Surrogate-model predictions for real and hypothetical materials (not simulated directly)

| compound | symmetry | theory | result |
|---|---|---|---|
| Cs3 F7 Zr1 | P4/mnc, tetragonal | ML-DFT-r2SCAN | E_form -3.58 eV atom⁻¹ |
| interface between CaMg2 and SiGe(110) | - | ML-DFT-r2SCAN | areal energy density of the interface -0.17 J/m² |